Formula & Symmetry & Theory & Visible light transmittance of a 10 nm film [%] \\
\hline
InY$_3$B & Pm$\bar{3}$m, cubic & ML-r²SCAN & 34.8 \\
Rh$_4$Y$_3$As$_4$ & Immm, orthorhombic & ML-r²SCAN & 26.4 \\